Surrogate-model predictions

When NiAl (110) on a Sr-terminated SrSnO3 (010) substrate is calculated with ML-r²SCAN+rVV10 (remark: this method failed a lab check: a work of adhesion's change between two substrates), the interface separation energy is 1.13 J m⁻².

We ran ML-r²SCAN+rVV10 on I4_1/a SrMoO4 (001) grown on R-3m CuRhO2 (01-12) and found that its work of separation per unit area is 0.86 J m⁻².

When P4/mbm YB4 (001) grown on C2/c LaNbO4 (110) is calculated with ML-r²SCAN+rVV10 (remark: this method failed a lab check: work of separation), the work of separation per unit area is 2.26 J m⁻².

We ran ML-r²SCAN+rVV10 on Im-3m Na (110) grown on F-43m InP (110) (remark: this method failed a lab check: work of separation) and found that its work of separation per unit area is 1.14 J m⁻².

We ran ML-r²SCAN+rVV10 on Fd-3m Si (100) grown on Fm-3m KH (110) and found that its work of separation per unit area is 1.52 J m⁻².

When P6_3/mmc Er (10-10) grown on R-3c LaAlO3 (01-12) is calculated with ML-r²SCAN+rVV10 (remark: this method failed a lab check: work of separation), the work of separation per unit area is 2.13 J m⁻².

We ran ML-r²SCAN+rVV10 on Cu(001) on LaOCl(001) (matlockite structure) (remark: this method failed a lab check: a work of adhesion's change between two substrates) and found that its interface separation energy is 0.53 J m⁻².

We ran ML-r²SCAN+rVV10 on Sc (0001) on a Ti-terminated Ti3SiC2 (0001) substrate (remark: this method has passed no lab check, and failed one on pairs that react) and found that its interface separation energy is 3.12 J m⁻².

When CuPd (110) on a ZrO2-terminated BaZrO3 (001) substrate is calculated with ML-r²SCAN+rVV10 (remark: this method failed a lab check: a work of adhesion's change between two substrates), the interface separation energy is 1.35 J m⁻².

When W (110) on an OsO2 (101) substrate is calculated with ML-r²SCAN+rVV10 (remark: this method has passed no lab check, and failed one on pairs that react), the interface separation energy is 4.53 J m⁻².

When Fm-3m Pt(110) on Fm-3m TbTe(100) is calculated with ML-r²SCAN+rVV10, the work of separation per unit area is 3.15 J m⁻².

We ran ML-r²SCAN+rVV10 on Pmmn RuB2 (110) grown on P4/nmm SrHBr (001) (remark: this method failed a lab check: work of separation) and found that its work of separation per unit area is 0.36 J m⁻².